Estimated by a model fitted to DFT

Calculations on the YRh$_2$(100) (Fd-3m)/GaN(10-10) (P6$_3$mc) interface with ML-r²SCAN+rVV10 (remark: this method failed a lab check: work of separation) yield an ideal work of separation of 2.8 J m-2. With ML-r²SCAN+rVV10, we obtain for Fm-3m Co2MnGa(100) on Fm-3m SrS(100) (remark: this method failed a lab check: work of separation) an ideal work of separation of 1.1 J m-2. Calculations on the C(0001) (P6$_3$/mmc)/Ti$_3$InN(111) (Pm-3m) interface with ML-r²SCAN+rVV10 yield an ideal work of separation of 1.5 J m-2. Calculations on the In(101) (I4/mmm)/Ag$_2$MoO$_4$(111) (Fd-3m) interface with ML-r²SCAN+rVV10 (remark: this method failed a lab check: work of separation) yield an ideal work of separation of 0.9 J m-2. Calculations on the Ir$_2$Si(001) (Pnma)/Ca$_3$PN(110) (Pm-3m) interface with ML-r²SCAN+rVV10 (remark: this method failed a lab check: work of separation) yield an ideal work of separation of 2.2 J m-2. Calculations on the Co$_2$FeAl(111) (Fm-3m)/ZrOS(100) (P2$_1$3) interface with ML-r²SCAN+rVV10 (remark: this method failed a lab check: work of separation) yield an ideal work of separation of 2.3 J m-2. Calculations on the Ta(110) (Im-3m)/Si$_2$N$_2$O(110) (Cmc2$_1$) interface with ML-r²SCAN+rVV10 (remark: this method failed a lab check: work of separation) yield an ideal work of separation of 2.7 J m-2. Calculations on the Pt(110) (Fm-3m)/MgSe(100) (Fm-3m) interface with ML-r²SCAN+rVV10 (remark: this method failed a lab check: work of separation) yield an ideal work of separation of 1.7 J m-2. Calculations on the PdAs$_2$(100) (Pa-3)/InGaSb$_2$(001) (P-4m2) [zincblende (100)] interface with ML-r²SCAN+rVV10 (remark: this method failed a lab check: work of separation) yield an ideal work of separation of 1 J m-2. With ML-r²SCAN+rVV10, we obtain for the ScPdSb(100) (F-43m)/ZnTe(100) (F-43m) interface an ideal work of separation of 1.3 J m-2. Calculations on the SnO$_2$(101) (P4$_2$/mnm)/LuPO$_4$(110) (I4$_1$/amd) interface with ML-r²SCAN+rVV10 yield an ideal work of separation of 1.2 J m-2. With ML-r²SCAN+rVV10, we obtain for the ZrW$_2$(110) (Fd-3m)/Zr(0001) (P6$_3$/mmc) interface an ideal work of separation of 4.5 J m-2. Calculations on the Rh(100) (Fm-3m)/Lu$_2$O$_3$(100) (Ia-3) interface with ML-r²SCAN+rVV10 (remark: this method failed a lab check: work of separation) yield an ideal work of separation of 1.6 J m-2. With ML-r²SCAN+rVV10, we obtain for the Ti$_8$C$_5$(01-12) (R-3m)/HoTl(100) (Pm-3m) interface an ideal work of separation of 2.6 J m-2. With ML-r²SCAN+rVV10, we obtain for the Cu$_2$HgSiTe$_4$(001) (I-42m)/Si(100) (Fd-3m) interface an ideal work of separation of 1.2 J m-2. With ML-r²SCAN+rVV10, we obtain for the V$_3$B$_4$(001) (Immm)/Cu(110) (Fm-3m) interface an ideal work of separation of 3.9 J m-2.